Estimated by a model fitted to DFT

- RuAl(110) in contact with LiGaO2(010) (β-NaFeO2 type): ML-estimated r2SCAN+rVV10 (remark: this method failed a lab check: a work of adhesion's change between two substrates) work of separation 1.93 J/m²
- AlB2-type YbSi2(10-11) on top of face-centered cubic Ac(111): ML-estimated r2SCAN+rVV10 work of separation 1.89 J/m²
- AgMg(110) on BeAl2O4(100) (olivine structure): ML-estimated r2SCAN+rVV10 (remark: this method failed a lab check: a work of adhesion's change between two substrates) work of separation 1.97 J/m²
- hexagonal Pr(0001) on top of body-centered cubic Ta(110): ML-estimated r2SCAN+rVV10 work of separation 2.88 J/m²